Within ML-r²SCAN, a (210)-oriented surface of Be₄Cu₈BiGe₄Te₁₅ (No. 8) is found to have a surface energy of 0.36 J/m2.

A (100)-oriented surface of SnInHo (No. 63) was studied in an ML model of the study of adsorption in HSE06 (starting from r²SCAN's structures), where its adsorption energy of O by HSE06 equals -1.68 eV.

Within ML-HSE06+SOC, In0.1875Al0.0625Ga0.75As/In0.1875Al0.8125As on GaAs(001) (remark: this method failed a lab check) is found to have an electron barrier from the first layer into the second of 0.29 eV.

A (001)-oriented surface of RhY₃O₆ (No. 58) was studied in ML-r²SCAN, where its surface energy equals 1.53 J/m2.

Within ML-r²SCAN on a learned potential's paths, Rb interstitial migration in ZnRb₂SiS₄ (No. 31) (ion charge: 1, path: the easiest) is found to have a migration barrier of 0.17 eV.

RhPt on a ZrO₂ substrate was studied in ML-r²SCAN (remark: a learned potential made the glass), where its unrelaxed work of separation equals 1.64 J/m².

Within ML-r²SCAN, a (100)-oriented surface of ZnCaO₂ (No. 33) is found to have an ionization energy of 4.44 eV.

An interstitial H atom (Hᵢ) in HgBa₂TeO₆ (No. 12) was studied in an ML model of the study of a defect (r²SCAN, against HSE06's band edges) (remark: further charges may be stable), where its defect's formation energy in mid-gap, under the growth that favours it equals 0.20 eV.

Within an ML model of a learned potential, amorphous Ge39As24S31Se6 is found to have a density of 4.00 g/cm³.

C₁₅H₁₁FO (No. 9) was studied in ML-r²SCAN, where its mean electron mass equals 6.2 m_e.

Within ML-RPBE, the (011) surface of Y2Rh2Al (Immm) is found to have an adsorption energy of N by RPBE of -1.03 eV.

A neutral Ga vacancy (VGa) in Pt₁₇Ga₉Cr₂Ba₃ (No. 63) (Ga-rich growth conditions) was studied in ML-r²SCAN, where its defect formation energy equals 2.14 eV.

A (001)-oriented surface of RhZrMn₆ (No. 123) was studied in ML-r²SCAN, where its surface energy equals 1.79 J/m2.

CuS₂O₇ (No. 2) was studied in ML-PBEsol+U (remark: without LO-TO splitting), where its top optical phonon equals 1313 cm-1.

a film of tetragonal BaTe₂(112) on tetragonal InGaAs₂(100) [zincblende (110)] was studied in ML-r²SCAN+rVV10 with HSE06 band edges, where its valence offset (film less substrate) equals 0.08 eV.

Within ML-HSE, an I atom occupying a Se lattice site (ISe) in Mg₂P₂Se₆ (No. 148) (remark: further charges may be stable) is found to have a transition level above valence band (+1/0) of 1.61 eV.

a Pb(111) coating on diamond-structured C(111) was studied in ML-r²SCAN+rVV10 with HSE06 band edges, where its electron barrier equals 3.77 eV.

Within ML-HSE, Ti7SiSn2O20 (C2/m) is found to have a predicted band gap of 3.33 eV.

single-layer h-BN contacted by AuIn₂(111) was studied in ML-r²SCAN+rVV10 with HSE06 band edges (remark: this method failed a lab check), where its electron barrier equals 2.69 eV.

Within ML-r²SCAN+rVV10 with HSE06 band edges, Pm-3m KMgF3(100) on P63/mmc TlInS2(0001) is found to have a valence offset (film less substrate) of -5.09 eV.

a SnSe(100) [Pnma]/cubic GaAs(110) junction was studied in ML-r²SCAN+rVV10 (remark: this method failed a lab check), where its work of separation equals 0.36 J/m².

Within ML-r²SCAN, a (102)-oriented surface of NbTaSi₂N₆ (No. 25) is found to have an ionization energy of 5.88 eV.

Within ML-HSE, BaCaMgO3 (C2/c) is found to have a predicted band gap of 4.82 eV.

In₀.₂₅Ga₀.₇₅As₀.₆₈₇₅Sb₀.₃₁₂₅/AlAsSb (93.75% Sb), (110) orientation, at the in-plane lattice constant of InP was studied in ML-HSE06+SOC (remark: this method failed a lab check), where its electron barrier from the first layer into the second equals 0.51 eV.